# Neural-network predictions (not calculations)

Ca2 Cr2 O7 (P1̄); ML-r2SCAN+U; volumetric mass density 3.35 g/cm^3